Surrogate-model predictions

3C-SiC, Sb on C's site next to a vacancy of Si by ML-predicted HSE06 (remark: shallow levels aren't counted) -> transition level below conduction band (+1/0) 1.69 eV
zinc-blende GaP, complex of Br at a P site and Ge substituting for Ga by ML-estimated HSE06 -> binding energy (attraction positive) for Br_P(0) + Ge_Ga(+1) + 2 e⁻ → Br_P–Ge_Ga(-1) 0.52 eV
wurtzite GaN, Ga monovacancy as a nearest neighbour of one Si atom in place of a host Ga atom by ML-predicted HSE06 -> equilibrium binding energy at the conduction band's bottom 1.57 eV
ferroelectric orthorhombic HfO2, interstitial Li next to interstitial N by estimated HSE06 (remark: shallow levels aren't counted) -> transition level above valence band (0/-2) 5.57 eV
β-Ga2O3 in C2/m, Li_Ga-Be_i pair by ML-estimated HSE06 (remark: shallow levels aren't counted) -> transition level for +2/+1 relative to the VBM 0.37 eV
bixbyite In2O3, V_In defect and interstitial C side by side by surrogate HSE06 -> charge-neutral pair binding energy 5.73 eV
hexagonal La2O3, substitutional C on the O site as a nearest neighbour of one P atom in place of a host O atom by ML-predicted HSE06 -> binding energy of the -3 complex -0.07 eV
monoclinic ZrO2 in P21/c, 1NN complex of the P-on-Zr substitution with one Na atom in place of a host Zr atom by estimated HSE06 (remark: shallow levels aren't counted) -> location of ε(-2/-4) above the valence band edge 4.7 eV
cubic BN, Br_N-Be_i complex by ML-estimated HSE06 -> binding energy of the complex formed via Br_N(+2) + Be_i(0) → Br_N–Be_i(+2) 0.7 eV
sapphire (Al2O3), Fe on the Al sublattice immediately neighbouring the Cu_i defect by surrogate HSE06 -> fixed-charge binding energy (q = -1) 2 eV
anatase TiO2, Si_Ti substitutional defect and Ta on the Ti sublattice side by side by ML-HSE06 -> binding energy (positive if they attract) (Si_Ti(+1) + Ta_Ti(+1) → Si_Ti–Ta_Ti(+2)) -0.01 eV
wurtzite AlN, B replacing an Al atom paired with La at an Al site by ML-HSE06 (remark: shallow levels aren't counted) -> (+1/0) level measured from the valence band maximum 0.93 eV